crystal; symmetry; theory; remark; predicted Eg [eV]
Mg3In2O6; P1, No. 1; ML-DD-r2SCANH with spin-orbit coupling; -; 5.0
SrCa3O4; R-3m; ML-HSE06; -; 5.0
Lu2HfO5; Cmcm; ML-HSEsol; -; 5.8
SrNb2V2O11; Cc, No. 9; ML-HSE06; -; 3.8
RbSi2F7; Cmmm, No. 65; ML-HSE06; -; 5.9
Sc2MnNiGe2As3; Cm, No. 8; ML-HSE06; -; 0.0
TlBi3O4Br2; Amm2, No. 38; ML-DD-r2SCANH with spin-orbit coupling; -; 2.6
SrHo4ZnO8; F-43m, No. 216; ML-HSE06; 4f levels left out; 4.6
Cs8Na4SiTe3F10; I4/mmm, No. 139; ML-HSE06; -; 3.1
Se18H4Nb2O4; P21/c; ML-HSE06; -; 1.5
MgF2; Fm-3m, No. 225; ML-HSE06; -; 9.2
Y5ScAs6; C2/m; ML-HSE06; -; 0.0
LiH6C9S3Br5N6; I41/amd, No. 141; ML-HSE06; -; 3.7
YAgSnS3; Cmcm; ML-HSE06; -; 1.9
AgHg2O2(SO4)2; C2/m, No. 12; ML-HSE06; -; 1.7
Li3ZnBr5; I4/mcm, No. 140; ML-HSE06; -; 4.9